Estimates, from a fitted model

Columns: ML-estimated Debye temperature [kelvin]; ML-estimated bulk modulus [GPa]; ML-estimated atomic volume [Å³]
BaAu$_2$As$_2$ (P4/mmm): 188, 61, 23.2
In$_{0.48}$Sn$_{0.52}$Te: 174, 33.6, 31.3
PmCd: 195, 55, 27.0
Cu$_{0.6}$Cd$_{0.4}$Cl$_2$: 182, 20.2, 23.1
SrAl0.19Ga0.81Ge: 272, 51, 24.9
BaNi$_2$: 177, 60, 20.0
Ni$_{0.4}$Co$_{0.6}$S$_2$: 440, 93, 14.90
CaSb$_5$ (P6/mmm): 184, 36.5, 29.9
FeCo$_4$Yb$_3$ (P4/mmm): 225, 95, 16.46
Er$_3$Ga$_5$Se$_{12}$: 226, 48.6, 24.9
FFe$_2$Al: 443, 129, 11.59
In$_4$S$_3$: 225, 34.1, 25.3
K(MnS)$_2$: 256, 32.4, 22.4
Ce(SnPd)2: 215, 95, 22.0
O2Ru3C: 417, 217, 11.01
In0.822Ga0.548NiSb0.55 (Pa-3): 261, 94, 18.11
Li$_2$Ni$_3$B: 392, 114, 10.84
Ta$_{0.98}$Zr$_{0.02}$: 256, 195, 18.16
La6Mn23 (Fm-3m): 266, 69, 18.16
EuSiPd$_2$ (Pnma): 219, 93, 18.91
BaNi$_4$As$_{12}$: 315, 95, 18.56
Ga4 Tb1 Ti2: 361, 98, 17.76
As3 K1 Zn4: 232, 37.8, 22.0
Hf4Rh2O (Fd-3m): 180, 188, 16.62
TaMn$_2$N$_4$ (Immm): 448, 165, 10.95
MgIrGe: 282, 132, 16.34
Mg$_3$Sb$_{0.4975}$Bi$_{1.4925}$Te$_{0.0094}$Se$_{0.0006}$: 182, 40.7, 27.3
HfNi$_4$B: 418, 219, 11.34
Al$_2$FeS$_4$: 366, 59, 19.05
BiPdS: 195, 85, 20.9
Gd$_{3.98}$Yb$_{0.02}$Co$_2$In$_{0.97}$Ge$_4$: 281, 89, 20.3
WAl$_5$: 541, 129, 15.47